ML estimates (not first-principles results):

* Sc4In9Ga3N16 (P6_3mc): ML-r2SCAN meta-GGA mean lattice thermal conductivity with one isotope of each element at 300 K by the Boltzmann equation in r2SCAN 20.2 W/(m K)
* CsAc3Sb2Te2 (R-3m), temperature: 300: ML-r2SCAN+rVV10 mean lattice thermal conductivity with one isotope of each element at 300 K by the Boltzmann equation in r2SCAN 2.76 W/(m K)
* Ni3GeS4 (Pbcn): ML-r2SCAN meta-GGA mean lattice thermal conductivity with one isotope of each element at 300 K by the Boltzmann equation in r2SCAN 6.2 W/(m K)
* KRbSnSi3As6 (P-1): ML-r2SCAN meta-GGA mean lattice thermal conductivity with one isotope of each element at 300 K by the Boltzmann equation in r2SCAN 0.66 W/(m K)
* Bi2ScCrO6 (P2_1/c), T = 300 K: ML-r2SCAN+U isotopically pure lattice thermal conductivity 2.34 W/(m K)
* ZnPt(BO3)2 (R-3), T = 300 K: ML-r2SCAN meta-GGA isotopically pure lattice thermal conductivity 16.0 W/(m K)
* CdSiO3 (C2/c): ML-r2SCAN meta-GGA mean lattice thermal conductivity with one isotope of each element at 300 K by the Boltzmann equation in r2SCAN 3.21 W/(m K)
* BaYCuTe3 (P2_1/m): ML-r2SCAN+rVV10 mean lattice thermal conductivity with one isotope of each element at 300 K by the Boltzmann equation in r2SCAN 1.59 W/(m K)
* CdUO4 (Pbcm), at 300 K: ML-r2SCAN meta-GGA isotopically pure lattice thermal conductivity 2.86 W/(m K)
* KAl3SiSb2 (Pnnm), temperature: 300: ML-r2SCAN meta-GGA mean lattice thermal conductivity with one isotope of each element at 300 K by the Boltzmann equation in r2SCAN 3.5 W/(m K)
* Tm2NiB4O10 (P2_1/c), T = 300 K: ML-r2SCAN meta-GGA isotopically pure lattice thermal conductivity 10.1 W/(m K)
* C8H13N3O5 (P2_1): ML-r2SCAN meta-GGA mean lattice thermal conductivity with one isotope of each element at 300 K by the Boltzmann equation in r2SCAN 1.40 W/(m K)
* GaFeF6 (R-3), T = 300 K: ML-r2SCAN+U isotopically pure lattice thermal conductivity 8.5 W/(m K)
* CsK2Tm3Se6 (C2/m), T = 300 K: ML-r2SCAN+rVV10 isotopically pure lattice thermal conductivity 2.38 W/(m K)
* Sn3IrF3 (R-3c), T = 300 K: ML-r2SCAN+rVV10 isotopically pure lattice thermal conductivity 1.96 W/(m K)
* SrSc12S19 (P6_3/mmc), T = 300 K: ML-r2SCAN+rVV10 isotopically pure lattice thermal conductivity 1.89 W/(m K)